Values estimated by a neural network for possibly hypothetical materials.

Within ML-r2SCAN+rVV10, the hexagonal MoSe₂(0001)/rhombohedral NaInSe₂(112̄0) interface (remark: this method failed a lab check) is found to have a work of separation of 0.29 J/m². the rhombohedral MoS₂(0001)/tetragonal Na₂HgO₂(001) interface was studied in ML-r2SCAN+rVV10 (remark: this method failed a lab check), where its work of separation equals 0.31 J/m². Within ML-r2SCAN+rVV10, the SiC(110) [F4̄3m]/trigonal Er₂O₂Se(0001) interface (remark: this method failed a lab check) is found to have a work of separation of 1.98 J/m². the tetragonal TiAl₃(001)/cubic Ti₃InN(100) interface was studied in ML-r2SCAN+rVV10 (remark: this method failed a lab check), where its work of separation equals 3.58 J/m². Within ML-r2SCAN+rVV10, the cubic NdHg(110)/hexagonal Hf(0001) interface (remark: this method failed a lab check) is found to have a work of separation of 2.61 J/m². Within ML-r2SCAN+rVV10, the cubic NdTe(100)/orthorhombic BaZnOS(010) interface (remark: this method failed a lab check) is found to have a work of separation of 0.51 J/m². Within ML-r2SCAN+rVV10, the tetragonal PdS(100)/4H SiC(112̄0) interface (remark: this method failed a lab check) is found to have a work of separation of 1.92 J/m². the cubic BeSe(111)A/hexagonal CdS(0001)A interface was studied in ML-r2SCAN+rVV10 (remark: this method failed a lab check), where its work of separation equals 1.41 J/m². Fm-3m CeO2(111) on Pna21 ZnGeN2(100) was studied in ML-r2SCAN+rVV10 (remark: this method failed a lab check), where its work of separation equals 1.64 J/m². Within ML-r2SCAN+rVV10, the cubic BaF₂(111)/rhombohedral NaHF₂(112̄0) interface, fit 2 (remark: this method failed a lab check) is found to have a work of separation of 0.49 J/m². Within ML-r2SCAN+rVV10, the TiO₂(110) [P4₂/mnm]/tetragonal AgGaTe₂(110) interface (remark: this method failed a lab check) is found to have a work of separation of 0.39 J/m². Within ML-r2SCAN+rVV10, the tetragonal Cu₂CdSnTe₄(101)/rhombohedral Ca₂AsI(0001) interface (remark: this method failed a lab check) is found to have a work of separation of 0.27 J/m². P212121 BeO2H2(011) on I4/mmm Ba4As2O(001) was studied in ML-r2SCAN+rVV10 (remark: this method failed a lab check), where its work of separation equals 0.70 J/m². Within ML-r2SCAN+rVV10, the cubic BaS(100)/cubic ZrO₂(110) interface (remark: this method failed a lab check) is found to have a work of separation of 0.85 J/m². Within ML-r2SCAN+rVV10, the orthorhombic V₂B₃(010)/tetragonal Sr₂ZnN₂(001) interface (remark: this method failed a lab check) is found to have a work of separation of 2.07 J/m². R3m InSe(0001) on Pca21 ZrO2(100) was studied in ML-r2SCAN+rVV10 (remark: this method failed a lab check), where its work of separation equals 0.33 J/m². Within ML-r2SCAN+rVV10, I-42d CuBSe2(101) on Fm-3m Au(100) (remark: this method failed a lab check) is found to have a work of separation of 1.39 J/m². the trigonal La₂O₃(0001)/cubic Cu(100) interface was studied in ML-r2SCAN+rVV10 (remark: this method failed a lab check), where its work of separation equals 1.21 J/m². Within ML-r2SCAN+rVV10, the cubic ZnSe(110)/monoclinic HfSe₃(001) interface (remark: this method failed a lab check) is found to have a work of separation of 0.24 J/m². the rhombohedral NaYS₂(0001)/cubic InP(110) interface was studied in ML-r2SCAN+rVV10 (remark: this method failed a lab check), where its work of separation equals 0.33 J/m². I-42d CuGaSe2(110) on C2/c Nb2O5(100) was studied in ML-r2SCAN+rVV10 (remark: this method failed a lab check), where its work of separation equals 0.46 J/m². the hexagonal Cd(0001)/orthorhombic SrCaGe(001) interface was studied in ML-r2SCAN+rVV10 (remark: this method failed a lab check), where its work of separation equals 1.08 J/m². the orthorhombic CuSe₂(101)/cubic Na₂Te(110) interface was studied in ML-r2SCAN+rVV10 (remark: this method failed a lab check), where its work of separation equals 0.46 J/m². Within ML-r2SCAN+rVV10, the hexagonal WS₂(0001)/monoclinic As₂Se₃(010) interface (remark: this method failed a lab check) is found to have a work of separation of 0.27 J/m².